| crystal | symmetry | functional | remark | result |
|---|---|---|---|---|
| amorphous Hf79La8Ga13 | - | ML-r²SCAN | a learned potential made the glass | mass density (ρ) 12.37 g cm⁻³ |
| non-crystalline Te46As27Ge18Se9 | - | ML-HSE | a learned potential made the glass | estimated band gap (tail states excluded) 1.45 eV |
| amorphous Ti85N15 | - | ML-r²SCAN | a learned potential made the glass | mass density (ρ) 4.65 g cm⁻³ |
| cadmium(0001) on top of Zr-terminated orthorhombic perovskite-type calcium zirconate (010) | - | ML-r2SCAN+rVV10 with HSE06 band edges | - | n-SBH 2.02 eV |
| Mg3TeS2 | Cc | ML-r²SCAN | - | isotopically pure average lattice thermal conductivity at room temperature (r2SCAN, BTE) 9.0 W/mK |
| a-ZrO2 with a Ca3W metal gate, with 4.5 O/nm² at the interface | - | ML-r²SCAN | a learned potential made the glass | work of separation W_sep without relaxation 3.50 J m-2 |
| rhombohedral BeAlSbS | R3m | ML-r²SCAN | - | isotopically pure average lattice thermal conductivity at room temperature (r2SCAN, BTE) 21.7 W/mK |
| non-crystalline Ta2O5/Al2O3-doped SiO2 (7.9 mol% Ta2O5 and 5.1 mol% Al2O3) | - | ML-r²SCAN | a learned potential made the glass | estimated E_g (with band tails) 4.00 eV |